Surrogate-model predictions

| Crystal | Functional | Remark | Work of separation [J m-2] |
|---|---|---|---|
| orthorhombic BaPd(111) on top of rhombohedral bismuth telluride (0001) | estimated r2SCAN+rVV10 | this method failed a lab check: work of separation | 1.1 |
| tetragonal Ba2Nb5O9(001) on top of orthorhombic strontium zirconate (101) | estimated r2SCAN+rVV10 | this method failed a lab check: work of separation | 2.6 |
| lithium(110)/tungsten dioxide (111) stack | estimated r2SCAN+rVV10 | this method has passed no lab check, and failed one on pairs that react | 1.9 |
| cubic PtSn2(110) on top of cubic ScRh3(110) | estimated r2SCAN+rVV10 | - | 3 |
| Pbcn MgTe2O5(001) on Cc Cu2SiS3(010) | estimated r2SCAN+rVV10 | - | 0.7 |
| orthorhombic scandium(III) telluride (001) on top of cubic thorium dioxide (110) | estimated r2SCAN+rVV10 | - | 1 |
| P63mc CdS(0001)A on F-43m GaAs(111)A | estimated r2SCAN+rVV10 | - | 0.9 |
| zirconium(0001)/niobium monoboride (111) stack | estimated r2SCAN+rVV10 | this method has passed no lab check, and failed one on pairs that react | 4.5 |